Estimates for ideal, clean interfaces

ML-r2SCAN+rVV10 run on cubic Pt(110) deposited on monoclinic BiS2(110) (remark: this method failed a lab check: work of separation) finished: work per unit area to separate the interface into two free surfaces = 2.4 J/m²
ML-r2SCAN+rVV10 run on R-3m RbLaSe2(10-14) on Fd-3m C(110) finished: work per unit area to separate the interface into two free surfaces = 0.8 J/m²
ML-r2SCAN+rVV10 run on film of Zr(0001) on W-ended tungsten carbide-structured WC(0001) (remark: this method has passed no lab check, and failed one on pairs that react) finished: reversible work per unit area to separate the interface into two free surfaces = 4.5 J/m²
ML-r2SCAN+rVV10 run on Pm-3m TaIr3(111) on Fm-3m ScB12(111) finished: work per unit area to separate the interface into two free surfaces = 6.1 J/m²
ML-r2SCAN+rVV10 run on cubic TiRu(110) deposited on hexagonal Y5Si3(0001) finished: work per unit area to separate the interface into two free surfaces = 3.2 J/m²
ML-r2SCAN+rVV10 run on Pmmn Ag3Sn(001) on Pmn21 Cu2CdSiS4(110) (remark: this method failed a lab check: work of separation) finished: work per unit area to separate the interface into two free surfaces = 0.6 J/m²
ML-r2SCAN+rVV10 run on cubic FeNi3(100) deposited on tetragonal RuO2(100) finished: work per unit area to separate the interface into two free surfaces = 3.3 J/m²
ML-r2SCAN+rVV10 run on cubic V(100) deposited on tetragonal Ni3P(100) finished: work per unit area to separate the interface into two free surfaces = 5.1 J/m²
ML-r2SCAN+rVV10 run on cubic PbTe(100) deposited on orthorhombic Ba3GeO(010) finished: work per unit area to separate the interface into two free surfaces = 0.7 J/m²
ML-r2SCAN+rVV10 run on W(111) [Im-3m] deposited on cubic Co2MnAl(111) finished: work per unit area to separate the interface into two free surfaces = 5.7 J/m²
ML-r2SCAN+rVV10 run on Fm-3m Pd(111) on R-3m GaGeTe(0001) (remark: this method failed a lab check: work of separation) finished: work per unit area to separate the interface into two free surfaces = 1.3 J/m²
ML-r2SCAN+rVV10 run on cubic Pd3Sn(111) deposited on cubic NiAl(110) finished: work per unit area to separate the interface into two free surfaces = 3.1 J/m²
ML-r2SCAN+rVV10 run on trigonal Ta2N(10-10) deposited on cubic MgAu(100) finished: work per unit area to separate the interface into two free surfaces = 2.8 J/m²
ML-r2SCAN+rVV10 run on film of Cr(110) on TiO2-ended cubic perovskite-structured BaTiO3(001) (remark: this method failed a lab check: a work of adhesion's change between two substrates) finished: reversible work per unit area to separate the interface into two free surfaces = 2.4 J/m²
ML-r2SCAN+rVV10 run on TaN(11-20) [P-62m] deposited on rhombohedral Ni3Se2(10-11) finished: work per unit area to separate the interface into two free surfaces = 1 J/m²
ML-r2SCAN+rVV10 run on tetragonal TiGa3(001) deposited on orthorhombic SiSe2(010) (remark: this method failed a lab check: work of separation) finished: work per unit area to separate the interface into two free surfaces = 0.8 J/m²